Estimates for ideal, clean interfaces

When the Gd2BiO2(001)/CuRhO2(10-14) interface is calculated with surrogate r2SCAN+rVV10 (remark: this method failed a lab check: work of separation), the W_sep is 3.8 J/m².
When the ZrN(100)/V3Sn(100) interface is calculated with surrogate r2SCAN+rVV10, the W_sep is 3 J/m².
We ran surrogate r2SCAN+rVV10 on the PtSi(011)/BaTe2(101) interface (remark: this method failed a lab check: work of separation) and found that its W_sep is 1.31 J/m².
We ran surrogate r2SCAN+rVV10 on the TiTe2(0001)/RbCaF3(100) interface (remark: this method failed a lab check: work of separation) and found that its W_sep is 0.22 J/m².
We ran surrogate r2SCAN+rVV10 on the CoPt(101)/Pt(111) interface and found that its W_sep is 3.8 J/m².
When a Zr(0001) coating on Ti-terminated Ti2GaC(0001) (211 MAX type) is calculated with surrogate r2SCAN+rVV10 (remark: this method has passed no lab check, and failed one on pairs that react), the W_sep is 4.07 J/m².
We ran surrogate r2SCAN+rVV10 on the Ge4As2Te7(0001)/Cs2PbCl6(111) interface and found that its W_sep is 0.24 J/m².
When the Rb2TeCl6(100)/MgS(100) interface is calculated with surrogate r2SCAN+rVV10, the W_sep is 0.19 J/m².
We ran surrogate r2SCAN+rVV10 on the NiAl(111)/LaMg2(111) interface and found that its W_sep is 3.05 J/m².
When Ga(010) on LiNbO3(11−20) (lithium niobate structure) is calculated with surrogate r2SCAN+rVV10 (remark: this method failed a lab check: a work of adhesion's change between two substrates), the W_sep is 0.75 J/m².
We ran surrogate r2SCAN+rVV10 on the Ir3Si4(100)/CaAg(111) interface and found that its W_sep is 2.38 J/m².
We ran surrogate r2SCAN+rVV10 on Im-3m Fe(110) on I4/mmm ZrAl3(001) and found that its W_sep is 3.85 J/m².
When the CaCN2(01-12)/Lu2WO6(100) interface is calculated with surrogate r2SCAN+rVV10, the W_sep is 0.97 J/m².
When a Nb(110) coating on NaF(110) (rock salt type) is calculated with surrogate r2SCAN+rVV10 (remark: this method failed a lab check: a work of adhesion's change between two substrates), the W_sep is 0.9 J/m².
When the YIr2(100)/RbI(110) interface is calculated with surrogate r2SCAN+rVV10 (remark: this method failed a lab check: work of separation), the W_sep is 0.7 J/m².
When a Fe(110) coating on TiN(110) (rock salt type) is calculated with surrogate r2SCAN+rVV10 (remark: this method has passed no lab check, and failed one on pairs that react), the W_sep is 3.59 J/m².
When Pnma BaBr2(100) on P42/mnm SnO2(100) is calculated with surrogate r2SCAN+rVV10, the W_sep is 0.74 J/m².
When the SrHfO3(010)/FeAs2(101) interface is calculated with surrogate r2SCAN+rVV10, the W_sep is 1.3 J/m².
When the Ga2Te5(100)/RbYS2(0001) interface is calculated with surrogate r2SCAN+rVV10, the W_sep is 0.29 J/m².
When the V3Ge(110)/BaAgSb(10-10) interface is calculated with surrogate r2SCAN+rVV10 (remark: this method failed a lab check: work of separation), the W_sep is 1.76 J/m².
We ran surrogate r2SCAN+rVV10 on the RuS2(100)/CaO(100) interface and found that its W_sep is 0.53 J/m².
When the Ti3AlC2(0001)/NiAs(10-11) interface is calculated with surrogate r2SCAN+rVV10, the W_sep is 4.45 J/m².
When a Fe(110) coating on HfO2(001) (tetragonal zirconia structure) is calculated with surrogate r2SCAN+rVV10 (remark: this method failed a lab check: a work of adhesion's change between two substrates), the W_sep is 1.76 J/m².
We ran surrogate r2SCAN+rVV10 on the Cu3Au(100)/CuSbS2(001) interface (remark: this method failed a lab check: work of separation) and found that its W_sep is 1.45 J/m².
We ran surrogate r2SCAN+rVV10 on an In(101) coating on La2SiO5(100) (X1 oxyorthosilicate type) (remark: this method failed a lab check: a work of adhesion's change between two substrates) and found that its W_sep is 0.73 J/m².
When Pm-3m ScAl3(110) on R-3m Ba3V2O8(0001) is calculated with surrogate r2SCAN+rVV10 (remark: this method failed a lab check: work of separation), the W_sep is 0.69 J/m².
We ran surrogate r2SCAN+rVV10 on P63/mmc MnAs(10-10) on P6/mmm YB2(10-11) and found that its W_sep is 1.96 J/m².
We ran surrogate r2SCAN+rVV10 on the SrTe(100)/RuSi(100) interface and found that its W_sep is 1.48 J/m².
We ran surrogate r2SCAN+rVV10 on the CoSn2(110)/Sr3Ti2O7(001) interface (remark: this method failed a lab check: work of separation) and found that its W_sep is 0.82 J/m².
When the cubic La(111)/ZrIr3(111) interface is calculated with surrogate r2SCAN+rVV10, the W_sep is 3.67 J/m².
When P-4m2 HgCdTe2(112) [zincblende (110)] on I-42m Cu2HgGeS4(110) is calculated with surrogate r2SCAN+rVV10, the W_sep is 0.42 J/m².
We ran surrogate r2SCAN+rVV10 on Pm-3m Ti3AlN(100) on Pn-3m Ag2O(100) (remark: this method failed a lab check: work of separation) and found that its W_sep is 4.44 J/m².